Approximate values from a learned model for materials that may not exist (not calculations)

Within ML-r2SCAN, IrLaMn2Ni (C2/m) is found to have a ρλ product along the best axis of 21.1 ×10⁻¹⁶ Ω m².

Within ML-r2SCAN, HfVAu (Imma) is found to have a Young's modulus E of 168 GPa.